# Neural-network predictions for possibly hypothetical materials (not simulated directly)

At the ML-r²SCAN level, Sr3GeSi2O9 [#2] shows an ε(0) of 8. At the ML-r2SCAN and r2SCAN+rVV10 level, KSmP2S6 [P21] shows an ε(0) of 8. According to ML-r2SCAN and HSE06, Sr2TaSnRuSe6O2 [R3] has an ε(0) of 18. According to ML-r²SCAN, InAlCuO4 [#1] has an ε(0) of 11. According to ML-r2SCAN+U and HSE06, Al3FeSr2Se8 [#4] has an ε(0) of 11. At the ML-r²SCAN level, ZnCu2GeTe4 [#31] shows an ε(0) of 15. According to ML-r²SCAN, InNaSiO4 [#173] has an ε(0) of 6.5. At the ML-r²SCAN level, Al3Ga6Ge2P9 [P1] shows an ε(0) of 12. According to ML-r²SCAN, Bi3ScNa4O10 [#5] has an ε(0) of 16. At the ML-r²SCAN level, AuAlO3 [#60] shows an ε(0) of 11. According to ML-r²SCAN, AlNaGeSe3 [#2] has an ε(0) of 12. At the ML-r2SCAN, with HSE06's ε∞ level, Mo3Zn4Mg2O15 [#148] shows an ε(0) of 10.